Estimated by a model fitted to DFT

Q: What does ML-r2SCAN+rVV10 give for I4̄2m Cu₂CdSiTe₄(001) on top of Cmcm SnSe(010)?
A: The ideal work of separation (W_sep) is 0.5 J m⁻².

Q: What does ML-r2SCAN+rVV10 give for K(110)/Ni₂B(101) (remark: this method has passed no lab check, and failed one on pairs that react)?
A: The separation work is 1.3 J m⁻².

Q: What does ML-r2SCAN+rVV10 give for Pm3̄m MgPd(100) on top of P6₃/mmc Tc(0001)?
A: The ideal work of separation (W_sep) is 3.5 J m⁻².

Q: What does ML-r2SCAN+rVV10 give for I4₁/amd YSi₂(001) on top of Pnnm PtGe₂(101)?
A: The ideal work of separation (W_sep) is 2 J m⁻².

Task: estimate the ML-r2SCAN+rVV10 result for Pnma Fe₃C(010) on top of P6₂22 NbGe₂(101̄0).
Answer: ideal work of separation (W_sep) 3.7 J m⁻²

Q: What does ML-r2SCAN+rVV10 give for P2₁2₁2₁ BaGeO₃(001) on top of P6₃mc InN(112̄0)?
A: The ideal work of separation (W_sep) is 0.8 J m⁻².

Q: What does ML-r2SCAN+rVV10 give for P4/mmm MnPd(110) on top of P6/mmm LaZn₅(101̄0)?
A: The ideal work of separation (W_sep) is 2.9 J m⁻².

Q: What does ML-r2SCAN+rVV10 give for Pnma TiSi(001) on top of P6₃/mcm Ti₅Si₃(0001)?
A: The ideal work of separation (W_sep) is 3.5 J m⁻².

Task: estimate the ML-r2SCAN+rVV10 result for Pmmn Cu₃Al(100) on top of Pbca HfO₂(011) (remark: this method failed a lab check: work of separation).
Answer: ideal work of separation (W_sep) 1.4 J m⁻²

Task: estimate the ML-r2SCAN+rVV10 result for Pnma Cs2S(001) on R-3m KHoS2(10-14).
Answer: ideal work of separation (W_sep) 0.4 J m⁻²

Q: What does ML-r2SCAN+rVV10 give for R3̄m As(0001) on top of Fm3̄m LaMg₃(100)?
A: The ideal work of separation (W_sep) is 1.6 J m⁻².

Task: estimate the ML-r2SCAN+rVV10 result for Fm-3m Ir(111) on Fd-3m ZnAl2S4(111) (remark: this method failed a lab check: work of separation).
Answer: ideal work of separation (W_sep) 1.9 J m⁻²

Q: What does ML-r2SCAN+rVV10 give for I4/mmm Gd₂BiO₂(001) on top of Pm3̄m TlBr(110) (remark: this method failed a lab check: work of separation)?
A: The ideal work of separation (W_sep) is 1.6 J m⁻².

Q: What does ML-r2SCAN+rVV10 give for R-3m PdCoO2(01-15) on C2/c Cu6Sn5(100)?
A: The ideal work of separation (W_sep) is 2.6 J m⁻².

Task: estimate the ML-r2SCAN+rVV10 result for Pm-3m TiRu(110) on Pnma TcP3(100) (remark: this method failed a lab check: work of separation).
Answer: ideal work of separation (W_sep) 3.5 J m⁻²

Q: What does ML-r2SCAN+rVV10 give for Pm3̄m NbRh₃(100) on top of Pm3̄m LuMg(100)?
A: The ideal work of separation (W_sep) is 4.6 J m⁻².